# Learned estimates of DFT results for possibly hypothetical materials (not simulated directly)

When double perovskite Sr2SbScO6 (#14) is calculated with ML-DFT-r2SCAN, the F_vib(600 K) is -63 meV per atom.
When MnV2O4(SeO3)2 (P-1) is calculated with ML-r²SCAN+U, the predicted bandgap volume deformation potential α_V is 3.55 eV.
When K5La4Si4O16F (#82) is calculated with ML-DFT-r2SCAN, the bulk modulus −V(∂P/∂V) is 94 GPa.
We ran ML-DFT-r2SCAN on LaScWO6 (#149) and found that its m_e*[001] is 2.33 m₀.
We ran ML-DFT-r2SCAN on NaNiCuAsTe (#156) and found that its largest atomic magnetic moment is 0.54 μB.
When Mg12ZnIn2Ga2Mo (#6) is calculated with ML-DFT-r2SCAN, the ω_p,min is 3.06 eV.
When Ba4Sr2Mg5Ga4Sn2N14 (P1) is calculated with ML-DFT-r2SCAN, the Fröhlich coupling constant α for electrons is 1.03.
We ran ML-r²SCAN+rVV10 on Ir3Pt2P2 (P4/nmm) and found that its spin polarisation P(E_F) is 4 %.
We ran ML-r²SCAN+rVV10 with HSE06 band edges on Li_{Zn} in HgZnSe2 (#33) (under the most favorable growth conditions for the defect) (remark: further charges may be stable) and found that its E_f(q = -1, E_F = E_VBM) is 0.75 eV.
When BaSrGe18Bi4 (#25) is calculated with ML-DFT-r2SCAN, the r.m.s. Fermi speed is 6.25 ×10⁵ m/s.
When DyPt2Ge2 (#139) is calculated with ML-DFT-r2SCAN, the zero-point energy (ZPE) is 23.1 meV per atom.
When Pd5Te8 (P-3m1) is calculated with ML-DFT-r2SCAN, the ω_p,min is 3.70 eV.